Machine-learning estimates, not calculations

PtIn<sub>2</sub>(111) on ZrTe<sub>3</sub>(001) by estimated r²SCAN+rVV10 -> work of separation 0.8 J/m²
Y(0001) in contact with TiO2-terminated BaTiO<sub>3</sub>(001) by estimated r²SCAN+rVV10 (remark: this method failed a lab check: a work of adhesion's change between two substrates) -> work of separation 3.05 J/m²